# A fitted model's guesses for possibly hypothetical materials (not calculations)

AlGa2Pd4Y (No. 166) by ML-DFT (r2SCAN) => ω_p 5.76 eV